ML-r²SCAN+rVV10 predicts that glassy Si58C35O7 (mass density 2.517 g cm⁻³) (remark: a learned potential made the glass) has an E_form of -0.06 eV per atom.
ML-r²SCAN with HSE06 band edges predicts that the AuAl2/β-Ga2O3(001) contact (remark: this method failed a lab check) has a Schottky barrier Φn of -0.01 eV.
ML-r²SCAN with HSE06 band edges gives a N-for-O substitution in LaCuO2 [R-3m] (remark: further charges may be stable) an acceptor level (0/−) above Ev of 1.69 eV.
ML-r²SCAN with HSE06 band edges predicts that ScPd3 on AlGaN2(0001) (remark: this method failed a lab check) has a Schottky barrier Φn of 2.18 eV.